Estimated by a model fitted to DFT

β-Ga2O3 (C2/m), Li on Ga's site next to Ta on Ga's site
functional: ML-predicted HSE
binding energy (positive if they attract) (between neutral defects): 6.24 eV

monoclinic zirconium dioxide (P21/c), Be on the Zr site next to a Zr monovacancy
functional: ML-estimated HSE
binding energy (positive if they attract) (Fermi level at the conduction band's bottom): -0.7 eV

wurtzite GaN (P63mc), Ga on N's site next to interstitial Ga
functional: estimated HSE
binding energy (positive if they attract) (Ga_N(0) + Ga_i(+1) → Ga_N–Ga_i(+1)): 3.24 eV

4H-silicon carbide (P63mc), In on the Si site next to Pt on the Si site
functional: surrogate HSE
binding energy (positive if they attract) (In_Si(-1) + Pt_Si(+1) → In_Si–Pt_Si(0)): 0.54 eV